{"formula": "Sr2AgSbSe4", "sg": "P2/m", "xc": "ML-HSE", "predicted band gap [eV]": 0.97}
{"formula": "ordered Mg0.5Zn0.5Ge0.5Si0.5N2", "sg": "#7", "xc": "ML-DD-r²SCANH with spin-orbit coupling", "predicted band gap [eV]": 5.21}
{"formula": "BaBeH2F2", "sg": "#62", "xc": "ML-HSE", "predicted band gap [eV]": 5.78}
{"formula": "CsNaCaGeS4", "sg": "#24", "xc": "ML-HSE", "predicted band gap [eV]": 3.69}
{"formula": "K2GaF5", "sg": "#123", "xc": "ML-HSE", "predicted band gap [eV]": 7.90}
{"formula": "C9H5Cl2NO", "sg": "#13", "xc": "ML-HSE", "predicted band gap [eV]": 3.63}
{"formula": "MgHgRbCl5", "sg": "F23", "xc": "ML-HSE", "predicted band gap [eV]": 3.79}
{"formula": "AcY17Al6O36", "sg": "Pnma", "xc": "ML-PBE0", "predicted band gap [eV]": 6.51}